Estimated by a model fitted to DFT

Q: What does surrogate r²SCAN+rVV10 give for TlInSe2 (110) (I4/mcm) on a La2O3 (0001) (P-3m1) substrate?
A: The work of separation per unit area is 0.52 J m⁻².

Task: estimate the surrogate r²SCAN+rVV10 result for SrCu2O2 (100) (I4_1/amd) on a Sr3V2O8 (0001) (R-3m) substrate.
Answer: work of separation per unit area 1.11 J m⁻²

Task: estimate the surrogate r²SCAN+rVV10 result for Cr (100) (Im-3m) on a PrMg (100) (Pm-3m) substrate.
Answer: work of separation per unit area 2.45 J m⁻²

Task: estimate the surrogate r²SCAN+rVV10 result for Pnnm CuSe2(010) on P63/mmc Ru(10-10).
Answer: work of separation per unit area 2.99 J m⁻²

Q: What does surrogate r²SCAN+rVV10 give for Xe (100) (Fm-3m) on a Cu2CdSnS4 (001) (I-42m) substrate?
A: The work of separation per unit area is 0.18 J m⁻².

Q: What does surrogate r²SCAN+rVV10 give for the WO3 (001) (monoclinic tungsten trioxide structure)/Be (0001) interface (remark: this method failed a lab check: a work of adhesion's change between two substrates)?
A: The interface separation energy is 1.53 J m⁻².

Task: estimate the surrogate r²SCAN+rVV10 result for LaPb3 (111) (Pm-3m) on an Er (0001) (P6_3/mmc) substrate.
Answer: work of separation per unit area 2.11 J m⁻²

Q: What does surrogate r²SCAN+rVV10 give for TaN (11-20) (P-62m) on an YCo5 (11-21) (P6/mmm) substrate?
A: The work of separation per unit area is 3.09 J m⁻².

Q: What does surrogate r²SCAN+rVV10 give for R-3c GaF3(10-14) on F-43m AlSb(110)?
A: The work of separation per unit area is 1.14 J m⁻².

Task: estimate the surrogate r²SCAN+rVV10 result for Pt3Sn(111) on MoC(10−10) (tungsten carbide structure) (remark: this method has passed no lab check, and failed one on pairs that react).
Answer: interface separation energy 3.19 J m⁻²

Q: What does surrogate r²SCAN+rVV10 give for the GeO2 (110) (rutile structure)/Sr (001) interface (remark: this method failed a lab check: a work of adhesion's change between two substrates)?
A: The interface separation energy is 2.02 J m⁻².

Q: What does surrogate r²SCAN+rVV10 give for PtCoO2 (0001) (R-3m) on a Bi2Ir2O7 (110) (Fd-3m) substrate?
A: The work of separation per unit area is 3.82 J m⁻².

Task: estimate the surrogate r²SCAN+rVV10 result for the LaAlO3 (10−14) (rhombohedral perovskite structure)/Al (001) interface (remark: this method failed a lab check: a work of adhesion's change between two substrates).
Answer: interface separation energy 1.27 J m⁻²

Task: estimate the surrogate r²SCAN+rVV10 result for LaCu2 (0001) (P6/mmm) on a PtCoO2 (0001) (R-3m) substrate.
Answer: work of separation per unit area 4.87 J m⁻²

Task: estimate the surrogate r²SCAN+rVV10 result for YbHg (111) (Pm-3m) on an AlSb (100) (F-43m) substrate (remark: this method failed a lab check: work of separation).
Answer: work of separation per unit area 1.67 J m⁻²

Q: What does surrogate r²SCAN+rVV10 give for CaWO4 (001) (I4_1/a) on a ZnS (100) (F-43m) substrate?
A: The work of separation per unit area is 0.86 J m⁻².

Q: What does surrogate r²SCAN+rVV10 give for Bi2In4S9 (100) (P2_1/m) on a ZnSe (100) (F-43m) substrate?
A: The work of separation per unit area is 0.37 J m⁻².

Q: What does surrogate r²SCAN+rVV10 give for Cu (111) (Fm-3m) on an Ag3PS4 (010) (Pmn2_1) substrate (remark: this method failed a lab check: work of separation)?
A: The work of separation per unit area is 1.28 J m⁻².

Task: estimate the surrogate r²SCAN+rVV10 result for Sr3BiN (110) (Pm-3m) on a Ca2Al2O5 (010) (Ima2) substrate.
Answer: work of separation per unit area 1.25 J m⁻²

Task: estimate the surrogate r²SCAN+rVV10 result for Cs2SnCl6 (111) (Fm-3m) on a RbNdS2 (0001) (R-3m) substrate.
Answer: work of separation per unit area 0.28 J m⁻²

Task: estimate the surrogate r²SCAN+rVV10 result for Pb2ZrTiO6 (110) (I4mm) [perovskite (100)] on a MgGeAs2 (100) (I-42d) substrate.
Answer: work of separation per unit area 1.41 J m⁻²

Q: What does surrogate r²SCAN+rVV10 give for InTe (111) (Fm-3m) on an AlB2 (0001) (P6/mmm) substrate?
A: The work of separation per unit area is 1.19 J m⁻².

Task: estimate the surrogate r²SCAN+rVV10 result for Ti2O (10-10) (P-3m1) on a Rb2Se (111) (Fm-3m) substrate (remark: this method failed a lab check: work of separation).
Answer: work of separation per unit area 1.06 J m⁻²

Task: estimate the surrogate r²SCAN+rVV10 result for LuRh2 (100) (Fd-3m) on a HfIr3 (100) (Pm-3m) substrate.
Answer: work of separation per unit area 4.49 J m⁻²

Task: estimate the surrogate r²SCAN+rVV10 result for PtSi (101) (Pnma) on an In (101) (I4/mmm) substrate.
Answer: work of separation per unit area 1.85 J m⁻²

Task: estimate the surrogate r²SCAN+rVV10 result for TiIr3 (110) (Pm-3m) on a Ni2In3 (0001) (P-3m1) substrate.
Answer: work of separation per unit area 3.86 J m⁻²

Task: estimate the surrogate r²SCAN+rVV10 result for W2C (101) (Pbcn) on a ScVO4 (100) (I4_1/amd) substrate (remark: this method failed a lab check: work of separation).
Answer: work of separation per unit area 2.38 J m⁻²

Q: What does surrogate r²SCAN+rVV10 give for BaSnF6 (11-20) (R-3) on a NaCl (110) (Fm-3m) substrate?
A: The work of separation per unit area is 0.34 J m⁻².

Task: estimate the surrogate r²SCAN+rVV10 result for Nb2C (100) (Pnma) on a ScNbO4 (010) (P2/c) substrate (remark: this method failed a lab check: work of separation).
Answer: work of separation per unit area 2.13 J m⁻²

Task: estimate the surrogate r²SCAN+rVV10 result for TlI (001) (Cmcm) on an As2Te3 (001) (C2/m) substrate.
Answer: work of separation per unit area 0.28 J m⁻²

Task: estimate the surrogate r²SCAN+rVV10 result for ZrB12 (100) (Fm-3m) on a Ca (100) (Fm-3m) substrate.
Answer: work of separation per unit area 2.57 J m⁻²

Task: estimate the surrogate r²SCAN+rVV10 result for Ti (10-11) (P6_3/mmc) on a Cu3Al (100) (Pmmn) substrate.
Answer: work of separation per unit area 3.72 J m⁻²